Ni2In2Sn in P3m1, In and Sn on each other's sites, charge: 0 / ML-DFT (r2SCAN) / energy cost of swapping two nearby atoms: 0.14 eV
amorphous zinc titanium oxide (Ti/(Zn+Ti) = 0.43) / ML-r²SCAN+rVV10 (remark: a learned potential made the glass) / ΔE_form: -2.50 eV atom⁻¹